At the ML-r²SCAN with HSE06's shift level, amorphous Si0.54W0.26Al0.2O2.16 (remark: a learned potential made the glass; this method failed a lab check) shows a predicted Tauc gap of 4.5 eV.
According to ML-r²SCAN with HSE06's shift, amorphous lanthanum magnesium oxynitride (Mg/(La+Mg) = 0.36, N/(N+O) = 0.22) (remark: a learned potential made the glass; this method failed a lab check) has a predicted Tauc gap of 3.1 eV.
At the ML-r²SCAN with HSE06's shift level, amorphous Ti0.79Nb0.15Ta0.06O2.1 (remark: a learned potential made the glass; this method failed a lab check) shows a predicted Tauc gap of 4.0 eV.
According to ML-r²SCAN with HSE06's shift, amorphous Ti52Li31Ba11La6 oxide (remark: a learned potential made the glass; this method failed a lab check) has a predicted Tauc gap of 4.4 eV.
At the ML-r²SCAN with HSE06's shift level, amorphous In0.42Te0.58 (remark: a learned potential made the glass; this method failed a lab check) shows a predicted Tauc gap of 0.9 eV.
According to ML-r²SCAN with HSE06's shift, amorphous scandium bismuth aluminum oxynitride (Bi/(Sc+Bi+Al) = 0.22, Al/(Sc+Bi+Al) = 0.08, N/(N+O) = 0.35) (remark: a learned potential made the glass; this method failed a lab check) has a predicted Tauc gap of 3.0 eV.
At the ML-r²SCAN with HSE06's shift level, amorphous Nb0.57Ta0.43O2.5 (remark: a learned potential made the glass; this method failed a lab check) shows a predicted Tauc gap of 4.3 eV.
At the ML-r²SCAN with HSE06's shift level, amorphous Zn19Ge14Se67 (remark: a learned potential made the glass; this method failed a lab check) shows a predicted Tauc gap of 1.7 eV.
At the ML-r²SCAN with HSE06's shift level, amorphous 68SnO₂-26MgO-6SiO₂ (mol%) (remark: a learned potential made the glass; this method failed a lab check) shows a predicted Tauc gap of 2.7 eV.
According to ML-r²SCAN with HSE06's shift, amorphous B66Si19Nb11Zr4 oxide (remark: a learned potential made the glass; this method failed a lab check) has a predicted Tauc gap of 5.0 eV.
At the ML-r²SCAN with HSE06's shift level, amorphous Nb37W23Ta21Ti19 oxide (remark: a learned potential made the glass; this method failed a lab check) shows a predicted Tauc gap of 4.1 eV.
According to ML-r²SCAN with HSE06's shift, amorphous As38Sb31Te31 (remark: a learned potential made the glass; this method failed a lab check) has a predicted Tauc gap of 0.5 eV.
At the ML-r²SCAN with HSE06's shift level, amorphous Sr0.61Ti0.36Y0.03O1.375 (remark: a learned potential made the glass; this method failed a lab check) shows a predicted Tauc gap of 4.7 eV.
According to ML-r²SCAN with HSE06's shift, amorphous Al0.41W0.27Ge0.24Si0.08O2.065 (remark: a learned potential made the glass; this method failed a lab check) has a predicted Tauc gap of 4.5 eV.
According to ML-r²SCAN with HSE06's shift, amorphous Hf67B33 oxide (remark: a learned potential made the glass; this method failed a lab check) has a predicted Tauc gap of 5.7 eV.
According to ML-r²SCAN with HSE06's shift, amorphous Hf0.37P0.3Zr0.2Sr0.13O2.02 (remark: a learned potential made the glass; this method failed a lab check) has a predicted Tauc gap of 5.7 eV.